- R-3m ScAlCO(01-12) on I41/a HfGeO4(001): ML-r²SCAN+rVV10 (remark: this method failed a lab check) work of separation 1.3 J/m²
- GeO2(10-11) [P3121] on InGaP2(112) [P-4m2] [zincblende (110)]: ML-r²SCAN+rVV10 (remark: this method failed a lab check) work of separation 1.3 J/m²
- Ba3P2O8(0001) [R-3m] on CuAlSe2(110) [I-42d]: ML-r²SCAN+rVV10 (remark: this method failed a lab check) work of separation 0.2 J/m²
- W(110) [Im-3m] on ZrAl3(001) [I4/mmm]: ML-r²SCAN+rVV10 (remark: this method failed a lab check) work of separation 4.6 J/m²
- CsCuO(110) [Cmcm] on NbTe2(20-1) [C2/m]: ML-r²SCAN+rVV10 (remark: this method failed a lab check) work of separation 0.4 J/m²
- As2Te3(001) [C2/m] on Rb2S3(010) [Cmc21]: ML-r²SCAN+rVV10 (remark: this method failed a lab check) work of separation 0.4 J/m²
- R-3m CuInO2(01-12) on I4/m Nb5Te4(100): ML-r²SCAN+rVV10 (remark: this method failed a lab check) work of separation 0.6 J/m²
- CaTe(100) [Fm-3m] on Ni3S2(21-31) [R32]: ML-r²SCAN+rVV10 (remark: this method failed a lab check) work of separation 0.7 J/m²
- AlP(110) [F-43m] on BaAgSb(10-10) [P63/mmc]: ML-r²SCAN+rVV10 (remark: this method failed a lab check) work of separation 0.6 J/m²
- Rb2S3(010) [Cmc21] on MgMoN2(10-10) [P63/mmc], fit 4: ML-r²SCAN+rVV10 (remark: this method failed a lab check) work of separation 0.9 J/m²
- ZrSiO4(110) [I41/amd] on W(110) [Im-3m]: ML-r²SCAN+rVV10 (remark: this method failed a lab check) work of separation 2.0 J/m²
- P212121 BaGeO3(001) on Immm Sr2PdO3(001), fit 2: ML-r²SCAN+rVV10 (remark: this method failed a lab check) work of separation 0.7 J/m²
- KSmS2(10-11) [R-3m] on Zn2PF(001) [I41/amd]: ML-r²SCAN+rVV10 (remark: this method failed a lab check) work of separation 0.7 J/m²
- I-42d ZnSnAs2(101) on Cmc21 Si2N2O(110): ML-r²SCAN+rVV10 (remark: this method failed a lab check) work of separation 1.1 J/m²
- Fd-3m LaPt2(111) on I4/m CsAgO(101): ML-r²SCAN+rVV10 (remark: this method failed a lab check) work of separation 2.0 J/m²
- Fm-3m Ag(111) on I4/mcm Ta2Si(112): ML-r²SCAN+rVV10 (remark: this method failed a lab check) work of separation 2.6 J/m²
- Ca2Si(100) [Pnma] on Sb2Te3(0001) [R-3m]: ML-r²SCAN+rVV10 (remark: this method failed a lab check) work of separation 1.0 J/m²
- F-43m BeTe(110) on Pnma Ca2GeO4(100): ML-r²SCAN+rVV10 (remark: this method failed a lab check) work of separation 0.6 J/m²
- Ca2Si(100) [Pnma] on WS2(0001) [P63/mmc]: ML-r²SCAN+rVV10 (remark: this method failed a lab check) work of separation 0.6 J/m²
- Ba3In2O6(001) [I4/mmm] on Bi2O2Se(101) [I4/mmm]: ML-r²SCAN+rVV10 (remark: this method failed a lab check) work of separation 0.9 J/m²
- Pm-3m Sr3BiN(110) on F-43m InAs(100): ML-r²SCAN+rVV10 (remark: this method failed a lab check) work of separation 1.2 J/m²
- P63/mmc Lu(10-10) on P63mc AlN(10-10): ML-r²SCAN+rVV10 (remark: this method failed a lab check) work of separation 2.7 J/m²
- Pm-3m LaMg(110) on I41/a CaZnF4(112): ML-r²SCAN+rVV10 (remark: this method failed a lab check) work of separation 1.8 J/m²
- Co(0001) [P63/mmc] on NbN(100) [Fm-3m]: ML-r²SCAN+rVV10 (remark: this method failed a lab check) work of separation 2.8 J/m²